Estimates, from a fitted model

Columns: ML-estimated band gap [eV]; ML-estimated enthalpy of formation from the elements [eV/atom]
AgHfNaSe₃, 1.4, -1.12
Bi₂Si₀.₇₄Ge₀.₂₆O₅, 3.6, -1.89
SrSiTeO₆, 4.9, -2.44
NdTe₂Ag (I4̄2d, no. 122), 1.1, -1.10
Hf₀.₂₇Ti₀.₇₃Se₂, 0.12, -1.27
Ga₅NaSe₈, 2.6, -0.85
Sr₄V₂Te₆O₂₁, 2.9, -2.05
LaBr₂.₇Ga₀.₃, 3.4, -2.16